Properties predicted by machine learning (not simulated directly):

Formula & Space group & Case & Method & Remark & Result \\
\hline
rhombohedral NiHgSb$_4$F$_{24}$ & R$\bar{3}$ & $\mathrm{Sb_{i}}$ migration, ion charge: 2, path: the easiest & ML-r2SCAN+rVV10 on a learned potential's paths & - & migration barrier 1.51 eV \\
olivine-type calcium orthogermanate & - & neutral O vacancy ($\mathrm{V_{O}}$), under oxygen-rich conditions & ML-r²SCAN & - & formation energy 4.34 eV \\
CoSi$_2$ on top of ZnO(000$\bar{1}$) & - & - & ML-r²SCAN & - & interface energy -1.30 J/m² \\
tetragonal C$_{10}$H$_{14}$MnO$_9$ & P4/mmm & neutral C vacancy ($\mathrm{V_{C}}$), under carbon-rich conditions & ML-r²SCAN & - & formation energy 0.28 eV \\
Mo$_3$Si on top of AlP(001) & - & - & ML-r2SCAN with HSE06 band edges & this method failed a lab check & electron barrier 0.67 eV \\
orthorhombic NpO$_2$I & Pmmn & - & ML-HSE & - & predicted band gap 1.68 eV \\
Pd$_5$In$_3$ on top of Ge(111) & - & - & ML-r²SCAN & - & interface energy 0.45 J/m² \\
tetragonal barium manganese fluoride (BaMnF$_4$) & I4/mcm & - & ML-r2SCAN+U & - & electron effective mass 0.57 m_e \\
orthorhombic LiAlSeS & I2$_1$2$_1$2$_1$ & - & ML-HSE06, on the structure from r2SCAN+rVV10 & - & electronic permittivity in HSE06 4.27 \\
Yb$_3$Ge$_5$ on top of AlGaSb$_2$(001) & - & - & ML-r²SCAN & - & interface energy 0.33 J/m² \\
Se(10$\bar{1}$0) (P3$_1$21)/Al$_2$O$_3$(0001) (R$\bar{3}$c) interface & - & - & ML-r2SCAN+rVV10 with HSE06 band edges & - & valence offset (film less substrate) 1.65 eV \\
amorphous BO$_{1.09}$N$_{0.27}$ in contact with GaSb & - & - & ML-r2SCAN with hybrid band edges & a learned potential made the glass; this method failed a lab check & electron barrier 4.05 eV \\
V(110)/bixbyite-type In$_2$O$_3$(110) stack & - & - & ML-r2SCAN+rVV10 with HSE06 band edges & - & electron barrier -0.62 eV \\
monoclinic Rb$_2$Mo$_3$O$_9$(TeO$_3$) & P2$_1$/m & - & ML-HSE & - & electronic permittivity 3.73 \\
tetragonal LaGa$_2$As$_3$Rh$_2$O$_{12}$ & P$\bar{4}$2m & - & ML-r²SCAN & - & shear modulus 55 GPa \\
ScF$_3$(110) (Pm$\bar{3}$m) deposited on VN(100) (Fm$\bar{3}$m) & - & - & ML-r2SCAN+rVV10 & this method failed a lab check & work of separation 0.92 J/m² \\
hexagonal RbLiP$_2$O$_6$ & P$\bar{6}$ & - & ML-HSE & - & electronic permittivity 2.22 \\
amorphous Sb54As9S10Se27 & - & - & ML-r2SCAN+rVV10 & a learned potential made the glass & formation energy -0.05 eV/atom \\
monoclinic lanthanum magnesium titanate (La$_2$MgTiO$_6$) & C2/m & (40$\bar{3}$) surface plane & ML-r²SCAN & - & ionization potential 6.20 eV \\
CdAl3Sb5 & Pna21 & - & ML-r2SCAN+rVV10 & - & formation energy -0.13 eV/atom \\
monolayer α-In2Se3 (tetrahedral In down) on 1T-TaSe2 & - & - & ML-r2SCAN+rVV10 with HSE06 band edges & this method failed a lab check & electron barrier 0.92 eV \\
amorphous SiO$_2$ with a Rh$_3$Ti metal gate & - & - & ML-r²SCAN & a learned potential made the glass & unrelaxed work of separation 1.00 J/m² \\
hexagonal Y$_2$Al$_3$ & P6$_3$cm & - & ML-r²SCAN & - & resistivity at 300 K 53 μΩ cm \\
Cs3ScAs2 & Ibam & (010) surface, from the bulk band edges & ML-r²SCAN & - & ionization potential 1.72 eV \\